README: all listed values are machine-learned estimates of what the stated method would give and should not be cited as calculations or measurements. Some random noise has been added.

Q: What is the ML-estimated HSE06 binding energy (positive if they attract) (between neutral defects) for the Co-O pair (Co_Ti–O_i) in anatase (TiO2)? A: 0.1 eV.
Estimated binding energy Eb for neutral pair from neutral constituents (isolated defects minus complex) for a Cu–Sn defect pair (Cu(Ge)–Sn(Ge)) in diamond-cubic germanium (Fd-3m, no. 227) (ML-estimated HSE06): -0.1 eV.
Note on Ba(Ge)–S(Ge) in diamond-cubic germanium: complex binding energy for neutral pair from neutral constituents (positive = bound) with ML-estimated HSE06 is 2.8 eV.
The ML-estimated r2SCAN+rVV10 work of separation for RuAl(110) bonded to W2C(111) (ζ-Fe2N structure) with 12.9 atoms/nm² of B in between (remark: this method has passed no lab check, and failed one on pairs that react) is 4.0 J/m².
In the ML-estimated r²SCAN description of interstitial Co at the junction of BaGe6 and Si(001) (remark: an idealized interface), the segregation energy is -1.2 eV.
In this work, the segregation energy (dopant energy at the best interface site minus that inside the semiconductor) for the Se_Ge substitutional defect at the interface that Ge(111) forms with Sn (remark: an idealized interface) at the ML-estimated r²SCAN level is -1.99 eV.
In ML-estimated HSE06, the binding energy (positive if they attract) (between neutral defects) associated with a substitutional Na impurity at the Si site complexed with the W interstitial in zircon-type ZrSiO$_4$ is about 9.9 eV.
If ML-estimated HSE06 is used for a vacant site bordered by one Te and three In in substitutional positions in diamond cubic Si (Fd-3m) (remark: all defects neutral), the resulting total cluster binding energy is 7.50 eV.
ML-estimated r2SCAN+rVV10 predicts the relaxed work of separation (impurity left on the energetically preferred surface) for Pt(111)/PtCoO2(01-12) (delafossite structure) with 8.7e14 H atoms per square centimetre between film and substrate (remark: this method has passed no lab check, and failed one on pairs that react) to be 1.6 J/m².
Modelling one Nb atom in an interstitial position trapped by a monovacancy with four Mg substituted in its first shell in diamond-cubic germanium with ML-estimated HSE06, one finds that the interstitial trapping energy (energy before capture minus energy after, neutral charge states throughout) is 2.15 eV.
Entry for the Mn-F pair (Mn_Ge–Fᵢ) in zinc-blende SiGe (#216, alloy in an ordered configuration): ML-estimated HSE06 E_bind (energy released on pairing) for neutral defects = 1.2 eV.
